hcp Os(10-10)/cubic YSe(100) by ML-r2SCAN+rVV10 (remark: this method failed a lab check) => work of separation per unit area 2.88 J/m^2
α-Al(110)/tetragonal GeO2(110) by ML-r2SCAN+rVV10 (remark: this method failed a lab check) => work of separation per unit area 1.73 J/m^2
orthorhombic CaBr2(010)/tetragonal Na2HgO2(001), coincidence cell 4 by ML-r2SCAN+rVV10 (remark: this method failed a lab check) => work of separation per unit area 0.12 J/m^2
antifluorite Li2O(111)/rhombohedral Ti2O3(0001) by ML-r2SCAN+rVV10 (remark: this method failed a lab check) => work of separation per unit area 1.68 J/m^2
fcc Cu(111)/hexagonal Hf(10-10) by ML-r2SCAN+rVV10 (remark: this method failed a lab check) => work of separation per unit area 3.70 J/m^2
anti-Ruddlesden–Popper Ca4Bi2O(001)/rhombohedral NaInSe2(10-14) by ML-r2SCAN+rVV10 (remark: this method failed a lab check) => work of separation per unit area 0.61 J/m^2
Pm-3m YMg(110) on P-3m1 BaMg2Sb2(0001) by ML-r2SCAN+rVV10 (remark: this method failed a lab check) => work of separation per unit area 1.30 J/m^2
tetragonal SnO(001)/hexagonal MoSe2(0001) by ML-r2SCAN+rVV10 (remark: this method failed a lab check) => work of separation per unit area 0.28 J/m^2
bcc Li(110)/orthorhombic SrCO3(001), coincidence cell 2 by ML-r2SCAN+rVV10 (remark: this method failed a lab check) => work of separation per unit area 0.58 J/m^2
tetragonal InGaSb2(100) [zincblende (110)]/tetragonal WSi2(001) by ML-r2SCAN+rVV10 (remark: this method failed a lab check) => work of separation per unit area 1.49 J/m^2
hexagonal MoTe2(0001)/orthorhombic RuGa2(010) by ML-r2SCAN+rVV10 (remark: this method failed a lab check) => work of separation per unit area 0.89 J/m^2
trigonal CaCd2P2(10-11)/cubic Ge(111) by ML-r2SCAN+rVV10 (remark: this method failed a lab check) => work of separation per unit area 1.08 J/m^2
orthorhombic Bi2TeO5(100)/cubic CaTiO3(110) by ML-r2SCAN+rVV10 (remark: this method failed a lab check) => work of separation per unit area 0.65 J/m^2
hexagonal NiAs(10-10)/cubic ZnSe(110) by ML-r2SCAN+rVV10 (remark: this method failed a lab check) => work of separation per unit area 0.48 J/m^2
rhombohedral MnTiO3(0001)/tetragonal SnO(001) by ML-r2SCAN+rVV10 (remark: this method failed a lab check) => work of separation per unit area 0.52 J/m^2
cubic Ir3Ge7(100)/monoclinic Pb2O3(100) by ML-r2SCAN+rVV10 (remark: this method failed a lab check) => work of separation per unit area 1.62 J/m^2
cubic Laves phase ScNi2(100)/cubic AlP(110) by ML-r2SCAN+rVV10 (remark: this method failed a lab check) => work of separation per unit area 2.63 J/m^2
CsCl-type TbZn(110)/TiO2(101) [P42/mnm] by ML-r2SCAN+rVV10 (remark: this method failed a lab check) => work of separation per unit area 2.30 J/m^2
cubic ScSe(100)/monoclinic SrGa4O7(110) by ML-r2SCAN+rVV10 (remark: this method failed a lab check) => work of separation per unit area 1.65 J/m^2
cubic Co2MnSi(111)/cubic HfO2(110), coincidence cell 2 by ML-r2SCAN+rVV10 (remark: this method failed a lab check) => work of separation per unit area 2.46 J/m^2
chalcopyrite MgGeP2(100)/cubic ZrO2(110) by ML-r2SCAN+rVV10 (remark: this method failed a lab check) => work of separation per unit area 1.23 J/m^2
orthorhombic MgGeN2(100)/Ruddlesden-Popper Ca3Ti2O7(100) by ML-r2SCAN+rVV10 (remark: this method failed a lab check) => work of separation per unit area 2.49 J/m^2
hexagonal CdSe(11-20)/cubic MgS(100) by ML-r2SCAN+rVV10 (remark: this method failed a lab check) => work of separation per unit area 0.32 J/m^2
cubic LuPd(110)/tetragonal FePt(101) by ML-r2SCAN+rVV10 (remark: this method failed a lab check) => work of separation per unit area 3.33 J/m^2